These notes report only estimates from a machine-learned model of what the named methods would give, not calculations or measurements. Some random noise has been added.

Question: For an interstitial vanadium atom at the junction of BeAu (relaxed from COD 1510595) and Si(111) (remark: an idealized interface), what is the interface segregation energy in estimated r2SCAN? Answer: -1.8 eV.
Our estimated r2SCAN estimate of the dopant segregation energy (positive if the dopant prefers the semiconductor interior to every interface site) for substitutional Te placed at the YGa6 (relaxed from COD 1523759)-on-Si(111) interface (remark: an idealized interface) is -1.7 eV.
The value we adopt for the estimated HSE06 complex binding energy (sum of the two neutral formation energies minus that of the neutral pair) of La2O3 with Te substituting for O sitting right next to one Na atom in an interstitial position is 0.3 eV.
Estimated HSE06 predicts the defect-defect binding energy for Al occupying one Si site next to the Pd interstitial in SiGe (F-43m) (remark: all defects neutral) to be 1.39 eV.
Entry for an interface holding an amount of H equivalent to 1.17 ML between Sn(100) and MnP-type PtSi(210) (remark: not checked against measurements): estimated r2SCAN impurity-modified work of separation = 0.1 J/m2.
If you need the pair binding strength (energy by which the neutral pair lies below its separate neutral constituents) for the nearest-neighbour pair of an extra Pd atom between lattice sites and Sn occupying one Ga site in GaAs, estimated HSE06 gives about 0.67 eV.
[estimated HSE06] The interstitial detachment energy (cost of moving the added interstitial far from the cluster, all species neutral) for the complex formed when the S_i defect joins a monovacancy with three Ge substituted in its first shell in Si is 4.7 eV.
The interstitial trapping energy (energy before capture minus energy after, neutral charge states throughout) for the defect in germanium made by adding one Zn atom in an interstitial position to a vacancy decorated with one Zn on adjacent substitutional sites, according to estimated HSE06, is 4.39 eV.
Here the binding energy (neutral pair relative to its separate neutral parts, positive if bound) for SiGe (F-43m) with the Mg-on-Si substitution sitting right next to the In-on-Ge substitution is given by estimated HSE06 as about 0.92 eV.
